Machine-learning estimates, not calculations

Q: What does estimated r²SCAN+rVV10 give for Cmcm YSi(001) on P63/mmc Zr2InN(0001)?
A: The interfacial work of separation is 2.8 J/m².

Task: estimate the estimated r²SCAN+rVV10 result for SrZn2P2 (0001) covered by AlAs (111)A.
Answer: interfacial work of separation 1.3 J/m²

Q: What does estimated r²SCAN+rVV10 give for PtO2 (010) covered by Mo (110) (remark: this method failed a lab check: work of separation)?
A: The interfacial work of separation is 4.9 J/m².

Q: What does estimated r²SCAN+rVV10 give for Fm-3m GeTe(100) on Cmme Pb2OClF(010)?
A: The interfacial work of separation is 0.4 J/m².

Q: What does estimated r²SCAN+rVV10 give for FeNi3 (110) covered by hexagonal NbN (10-11)?
A: The interfacial work of separation is 3.9 J/m².

Task: estimate the estimated r²SCAN+rVV10 result for Cmcm NbB(001) on Pbcn Mo2C(101).
Answer: interfacial work of separation 4.9 J/m²

Task: estimate the estimated r²SCAN+rVV10 result for ZrIr3 (111) covered by BaNbO3 (111).
Answer: interfacial work of separation 4.6 J/m²

Task: estimate the estimated r²SCAN+rVV10 result for P-4m2 AlInAs2(112) [zincblende (110)] on I4/m Ba2CaWO6(112).
Answer: interfacial work of separation 1.3 J/m²

Task: estimate the estimated r²SCAN+rVV10 result for P213 PtAl(100) on Cmcm V2B3(010).
Answer: interfacial work of separation 3.7 J/m²

Task: estimate the estimated r²SCAN+rVV10 result for Na3OCl (100) covered by Cr3Si (111) (remark: this method failed a lab check: work of separation).
Answer: interfacial work of separation 2.2 J/m²

Q: What does estimated r²SCAN+rVV10 give for Na (110) in contact with B-ended AlB2 (0001) (aluminium diboride structure) (remark: this method has passed no lab check, and failed one on pairs that react)?
A: The interfacial work of separation is 2 J/m².

Q: What does estimated r²SCAN+rVV10 give for CoGe (110) covered by PdCoO2 (01-12)?
A: The interfacial work of separation is 2.4 J/m².

Q: What does estimated r²SCAN+rVV10 give for Hf2S (0001) covered by TmAu (100)?
A: The interfacial work of separation is 3.5 J/m².

Task: estimate the estimated r²SCAN+rVV10 result for Pm-3m KTaO3(110) on P-4m2 HgCdTe2(100) [zincblende (110)].
Answer: interfacial work of separation 0.5 J/m²

Task: estimate the estimated r²SCAN+rVV10 result for Ba(110) on YB-ended YB2(11−21) (aluminium diboride structure) (remark: this method has passed no lab check, and failed one on pairs that react).
Answer: interfacial work of separation 1.7 J/m²

Task: estimate the estimated r²SCAN+rVV10 result for Sn (100) in contact with ZnGa2O4 (001) (spinel structure) (remark: this method failed a lab check: a work of adhesion's change between two substrates).
Answer: interfacial work of separation 0.8 J/m²

Task: estimate the estimated r²SCAN+rVV10 result for RbLaO2 (0001) covered by AuSn (0001) (remark: this method failed a lab check: work of separation).
Answer: interfacial work of separation 0.7 J/m²

Q: What does estimated r²SCAN+rVV10 give for fcc Co (111) covered by Ag3Sn (001)?
A: The interfacial work of separation is 2.4 J/m².

Task: estimate the estimated r²SCAN+rVV10 result for Bi2OS2 (001) covered by RhTe (10-10) (remark: this method failed a lab check: work of separation).
Answer: interfacial work of separation 0.3 J/m²

Task: estimate the estimated r²SCAN+rVV10 result for P63mc Ru7B3(10-10) on Pm-3n V3Sb(100).
Answer: interfacial work of separation 5.3 J/m²

Task: estimate the estimated r²SCAN+rVV10 result for RuB2 (110) covered by LaMg (110).
Answer: interfacial work of separation 3.4 J/m²

Task: estimate the estimated r²SCAN+rVV10 result for RuO2 (101) covered by TaC (100).
Answer: interfacial work of separation 1.8 J/m²

Task: estimate the estimated r²SCAN+rVV10 result for Ir (111) covered by RhSi (111).
Answer: interfacial work of separation 4.1 J/m²

Q: What does estimated r²SCAN+rVV10 give for Ba2ZnN2 (001) covered by Pd (100) (remark: this method failed a lab check: work of separation)?
A: The interfacial work of separation is 1.5 J/m².

Task: estimate the estimated r²SCAN+rVV10 result for WSi2 (001) covered by HoMg (110).
Answer: interfacial work of separation 3.4 J/m²

Q: What does estimated r²SCAN+rVV10 give for InPS4 (100) covered by GeSe (100)?
A: The interfacial work of separation is 0.2 J/m².

Q: What does estimated r²SCAN+rVV10 give for P63/mmc Sc2O2S(0001) on Fm-3m SnF3(111)?
A: The interfacial work of separation is 0.7 J/m².

Q: What does estimated r²SCAN+rVV10 give for Au (001) in contact with SrO (001) (rock salt structure) (remark: this method failed a lab check: a work of adhesion's change between two substrates)?
A: The interfacial work of separation is 0.9 J/m².

Q: What does estimated r²SCAN+rVV10 give for I-42d CuBSe2(101) on P42/mnm ZnF2(100)?
A: The interfacial work of separation is 0.4 J/m².

Task: estimate the estimated r²SCAN+rVV10 result for Li2Te (110) covered by BeF2 (01-11).
Answer: interfacial work of separation 1 J/m²

Task: estimate the estimated r²SCAN+rVV10 result for NdPt2 (111) covered by ThNi2 (0001).
Answer: interfacial work of separation 3.8 J/m²

Q: What does estimated r²SCAN+rVV10 give for SrCO3 (001) covered by TaO2 (101) (remark: this method failed a lab check: work of separation)?
A: The interfacial work of separation is 1.4 J/m².